These calculated values have been blurred a little, so none is exact

approximate HSE gives the (Y_{Zr}–Y_{Hf}) defect complex in ordered Hf0.5Zr0.5O2 [Pc, monoclinic] (ordered alloy) (remark: the host may rearrange around Y_Hf–Y_Zr(+2); the host may rearrange around Y_Hf(+1); the host may rearrange around Y_Zr(+1)) a pair binding energy for Y_{Hf}⁺¹ + Y_{Zr}⁺¹ → (Y_{Hf}–Y_{Zr})⁺² (positive means attraction) of 1.23 eV.